Neural-network predictions for known or invented materials.

Within ML-r²SCAN+rVV10, Sr5S4 (space group I4/m) is found to have a mean atomic volume of 29.6 Å3/atom.
Within ML-r²SCAN+U, PdRu2W2O4F10 (space group Pmn2_1) is found to have a mean atomic volume of 13.7 Å3/atom.